Within ML-HSE06 + spin-orbit coupling, In0.5Ga0.5As/In0.125Al0.875As0.125Sb0.875 on InP(001) (remark: this method failed a lab check) is found to have a hole barrier from the first layer into the second of -0.44 eV. AlxGa1−xAs (x = 0.5625)/Si1−xGex (x = 0.96875) (substrate: In0.3125Ga0.6875As(001)) was studied in ML-HSE06 + spin-orbit coupling (remark: this method failed a lab check), where its hole barrier from the first layer into the second equals -0.89 eV. GaSb/CdS1−xSex (x = 0.9375) (substrate: InAs(001)) was studied in ML-HSE06 + spin-orbit coupling (remark: this method failed a lab check), where its hole barrier from the first layer into the second equals 1.45 eV. Within ML-HSE06 + spin-orbit coupling, In0.25Ga0.75As0.4375P0.5625/AlxGa1−xAs (x = 0.8125) (substrate: Al0.3125Ga0.6875P(001)) (remark: this method failed a lab check) is found to have a hole barrier from the first layer into the second of 0.24 eV.